Crystal  Symmetry  System  Theory  Result
NH4CdBr3  Pnma  at 300 K  ML-r²SCAN  κL (isotopically pure) 0.85 W/mK
CsNdTe2 (cesium neodymium telluride)  R-3m  temperature: 300  ML-r2SCAN+rVV10  isotope-pure κph at T = 300 K, averaged over directions (BTE, r2SCAN) 2.15 W/mK